Machine-learning estimates for possibly hypothetical materials

ML-r²SCAN predicts that the neutral Ga vacancy (V_Ga) in SrIn₂Ga (space group P4/nmm) (Ga-rich regime) has an energy of formation of 0.9 eV.
ML-r²SCAN gives the neutral Sr vacancy (V_Sr) in Sr₃MnO₅ (space group P2₁/m) (Sr-rich regime) an energy of formation of 7.9 eV.
ML-r²SCAN predicts that the neutral Te vacancy (V_Te) in Li₃Ca₄Mn₃Te₈O₃ (space group R3m) (Te-rich regime) has an energy of formation of 0.7 eV.
ML-r²SCAN gives a neutral Ti vacancy in HfTi3O8 (space group Cm) (Ti-rich) an energy of formation of 13.4 eV.
ML-r²SCAN gives the neutral Pb vacancy (V_Pb) in PbBiZrNbO₇ (space group P4₁) (Pb-rich regime) an energy of formation of 4.6 eV.
ML-r²SCAN predicts that a neutral Fe vacancy in FeMg2Ir (space group Fm-3m) (Fe-rich) has an energy of formation of -0.1 eV.
ML-r²SCAN predicts that the neutral Yb vacancy (V_Yb) in La₂Yb₂Te₅ (space group Cmcm) (Yb-rich regime) has an energy of formation of 2.6 eV.
ML-r²SCAN gives the neutral Rh vacancy (V_Rh) in BaSn₂Sb₆Rh₁₉ (space group P6/mmm) (Rh-rich regime) an energy of formation of 0.1 eV.
ML-r2SCAN+rVV10 gives the neutral Y vacancy (V_Y) in Y₂MgPo₄ (space group Pnma) (Y-rich regime) an energy of formation of 5.7 eV.
ML-r²SCAN predicts that the neutral B vacancy (V_B) in BAl₃O₆ (space group I4mm) (B-rich regime) has an energy of formation of 9.6 eV.
ML-r²SCAN predicts that the neutral Si vacancy (V_Si) in PbSiC₂ (space group R3m) (Si-rich regime) has an energy of formation of 3.6 eV.
ML-r²SCAN predicts that the neutral Os vacancy (V_Os) in La₂OsPd (space group Fm3̄m) (Os-rich regime) has an energy of formation of -0.2 eV.
ML-r²SCAN gives the neutral Ni vacancy (Vac_Ni) in VNiAl₂ (space group P4/mmm) (Ni-rich regime) an energy of formation of 1.9 eV.
ML-r²SCAN gives the neutral Al vacancy (V_Al) in ScAl₃O₆ (space group R3̄) (Al-rich regime) an energy of formation of 12.6 eV.
ML-r²SCAN predicts that the neutral N vacancy (V_N) in Be₆Sc₅N₉ (space group P3̄m1) (N-rich regime) has an energy of formation of 3.4 eV.
ML-r²SCAN gives the neutral Sr vacancy (V_Sr) in Sr₂AgAu₄Zn₃ (space group P4̄m2) (Sr-rich regime) an energy of formation of 3.2 eV.
ML-r²SCAN gives the neutral Se vacancy (V_Se) in LaP₃Se₄ (space group Pm3̄n) (Se-rich regime) an energy of formation of 0.9 eV.
ML-r²SCAN predicts that a neutral O vacancy in MoO3·H2O (space group P1) (O-rich) has an energy of formation of 2.8 eV.
ML-r2SCAN+U gives the neutral Cl vacancy (V_Cl) in MgFeCl₄ (space group C2/c) (Cl-rich regime) an energy of formation of 4.2 eV.
ML-r²SCAN gives the neutral S vacancy (V_S) in Pd₅S₈ (space group C2/m) (S-rich regime) an energy of formation of 1.1 eV.
ML-r²SCAN predicts that the neutral O vacancy (V_O) in Ba₄Ge₃O₁₀ (space group P2/c) (O-rich regime) has an energy of formation of 3.1 eV.
ML-r²SCAN gives the neutral Fe vacancy (V_Fe) in Hf₃Fe₂Au (space group P4/mmm) (Fe-rich regime) an energy of formation of 1.5 eV.
ML-r²SCAN gives the neutral Hg vacancy (V_Hg) in Y₅Hg₂Te (space group I4/mcm) (Hg-rich regime) an energy of formation of 2.5 eV.
ML-r²SCAN gives the neutral C vacancy (V_C) in ScZr₄C₅ (space group I4/m) (C-rich regime) an energy of formation of 0.1 eV.
ML-r²SCAN gives the neutral Ga vacancy (V_Ga) in LiZn₃Ga (space group Cmcm) (Ga-rich regime) an energy of formation of 1.1 eV.
ML-r2SCAN+rVV10 predicts that the neutral Cu vacancy (V_Cu) in Cs₇Cu₂AgBi₄Pb₈W (space group I4̄) (Cu-rich regime) has an energy of formation of 0.3 eV.
ML-r²SCAN predicts that a neutral B vacancy in ZrFe4B (space group P6/mmm) (B-rich) has an energy of formation of 1.8 eV.
ML-r2SCAN+rVV10 predicts that the neutral Se vacancy (V_Se) in TlScSe₂ (space group R3̄m) (Se-rich regime) has an energy of formation of 3.8 eV.
ML-r²SCAN predicts that the neutral N vacancy (V_N) in Be₂NbN₃ (space group P2₁/c) (N-rich regime) has an energy of formation of 3.0 eV.
ML-r²SCAN gives the neutral Bi vacancy (V_Bi) in Sc₅Bi₃S (space group P6₃/mcm) (Bi-rich regime) an energy of formation of 3.0 eV.
ML-r²SCAN gives a neutral Cu vacancy in Sr2RhCu (space group P21/m) (Cu-rich) an energy of formation of 0.4 eV.
ML-r²SCAN gives the neutral Ta vacancy (V_Ta) in Ta₃Co₈Cu (space group R3m) (Ta-rich regime) an energy of formation of 2.3 eV.